In place of calculations or measurements, all entries below give a machine-learned model's estimate of what the named method would yield. Some random noise has been added.

At the ML-estimated r2SCAN level, the work of separation after relaxation for Pd(111) on MgAl2O4(001) (spinel structure) with B at a coverage of 1/2 ML trapped beneath the film (remark: not checked against measurements) is 0.2 J/m2.
For the interfacial dopant segregation energy of an interstitial Ni atom placed at the VGe2 (CrSi2 type)-on-Si(110) interface (remark: an idealized interface), ML-estimated r2SCAN yields -1.56 eV.
In the case of a vacant Zr site and Mg substituting for Zr in adjacent positions in the ZrSiO4 lattice, the neutral-state binding energy from ML-estimated HSE06 is -0.36 eV.
Question: For the nearest-neighbour pair of the Cl-on-S substitution and the F_S substitutional defect in monolayer MoS2, what is the pair binding strength (energy by which the neutral pair lies below its separate neutral constituents) in ML-estimated HSE06? Answer: 0.90 eV.
The work of adhesion (energy per area to part the interface into relaxed surfaces, leaving the impurity where the energy is lower) for the interface between CuZn(110) and rock salt-type ZrN(001) containing 3.2 atoms/nm² of Cl (remark: this method has passed no lab check, and failed one on pairs that react), according to ML-estimated r2SCAN+rVV10, is 0.71 J/m².
The entry for a vacancy whose nearest neighbours include one P and one Zn in germanium (remark: all defects neutral) records the ML-estimated HSE06 total cluster binding energy as about 2.31 eV.
Next is Ge (Fd-3m) containing a single Co interstitial attached to a vacancy decorated with four In on adjacent substitutional sites, where ML-estimated HSE06 puts the interstitial binding energy (relative to the existing neutral cluster and a distant neutral interstitial, positive if bound) at about 1.5 eV.
The value we adopt for the ML-estimated r2SCAN segregation energy of the C-on-Si substitution at the interface of Be on SiGe(001) (remark: an idealized interface) is -0.4 eV.
The ML-estimated HSE06 number for the binding energy (drop in energy from two distant neutral defects to one neutral pair) of the In-on-Ge substitution in the first coordination shell of an empty Ge lattice site in SiGe, ordered as zinc blende (the real alloy is random) is 1.7 eV.
Our ML-estimated HSE06 estimate of the pair binding energy for Sc on the Si sublattice adjacent to an extra Cl atom between lattice sites in hafnon, HfSiO4 (remark: all defects neutral) is 2.5 eV.
The pair binding energy (neutral charge states, negative if unbound) obtained with ML-estimated HSE06 for a complex of a single Te atom replacing O and one Al atom in place of a host La atom at nearest-neighbour separation in hexagonal La2O3 is 1.3 eV.
The table lists the ML-estimated HSE06 binding energy (separated minus paired, all defects neutral) for the Ge-on-Zn substitution adjacent to Zr at an interstitial site in zinc-blende ZnSe as 1.71 eV.
